README: all listed values are machine-learned estimates of what the stated method would give and should not be cited as calculations or measurements. Some random noise has been added.

When Au(111) on ZrO2(001) (baddeleyite structure) with 13.0 atoms of Cl per square nanometre between them (remark: not checked against measurements) is treated with ML-estimated DFT (r2SCAN), the relaxed adhesion energy (work per area to split the interface, minimized over which surface keeps the impurity) is 0.3 J m-2.
With ML-estimated r2SCAN+rVV10, the relaxed separation work (lower of the values for leaving the impurity on the film or on the substrate) for the Ru(0001)/LiAlO2(100) (γ-LiAlO2 structure) junction incorporating a sheet density of 4.2e14 F atoms per cm² (remark: this method failed a lab check: a work of adhesion's change between two substrates) is about 0.8 J m-2.
System: an overlayer of Pb(001) on TaN-terminated TaN(11-21) (ε-TaN structure) with N at 1 monolayer coverage at the buried interface (remark: not checked against measurements); functional: ML-estimated DFT (r2SCAN); work of separation (relaxed, with the impurity staying on whichever surface gives the lower energy): 0.6 J m-2.
Next is Ag(001) on TeO2(101) (paratellurite structure) with C at a dose of 9.3e14 cm^-2 trapped beneath the film (remark: this method failed a lab check: a work of adhesion's change between two substrates), where ML-estimated r2SCAN+rVV10 puts the relaxed separation work at 0.64 J m-2.
ML-estimated r2SCAN+rVV10 predicts the work of separation for Si-terminated V3Si(111) (A15 structure) coated with Ag(001), with N at 4.4 atoms per nm² at the boundary (remark: this method has passed no lab check, and failed one on pairs that react) to be 1.7 J m-2.
We report the ML-estimated DFT (r2SCAN) interfacial work of separation (both surfaces relaxed, impurity retained by the one that binds it more strongly) for an overlayer of Cd(0001) on CoSi(110) (FeSi structure) with 1/3 ML of H at the buried interface (remark: not checked against measurements) as 0.8 J m-2.
For a film of Os(0001) on NiGe(111) (MnP structure) with an amount of Ti equivalent to 0.80 ML at the interface (remark: not checked against measurements), the work of separation (relaxed, with the impurity staying on whichever surface gives the lower energy) expected from ML-estimated DFT (r2SCAN) is 3.3 J m-2.
With the ML-estimated r2SCAN+rVV10 functional, the work of separation (relaxed, with the impurity staying on whichever surface gives the lower energy) for an interface holding O impurities at 5.0e14 cm⁻² between Ir(111) and YF3(111) (β-YF3 structure) (remark: this method failed a lab check: a work of adhesion's change between two substrates) works out to 0.7 J m-2.
Density functional theory with ML-estimated DFT (r2SCAN) puts the relaxed interfacial work of separation for Nb2O5(111) (B-type pentoxide structure) covered first with 4.0 B atoms per square nanometre and then with Os(0001) (remark: not checked against measurements) at about 1.4 J m-2.
The ML-estimated r2SCAN+rVV10 prediction for the relaxed adhesion energy (work per area to split the interface, minimized over which surface keeps the impurity) of Au(111) bonded to NaF(001) (rock salt structure) with 4.8 atoms/nm² of H in between (remark: this method failed a lab check: a work of adhesion's change between two substrates) is 0.51 J m-2.
We report the ML-estimated DFT (r2SCAN) relaxed work of separation for an interface holding 1.0e15 C atoms per square centimetre between Ag(001) and SnO2(101) (rutile structure) (remark: not checked against measurements) as 0.37 J m-2.
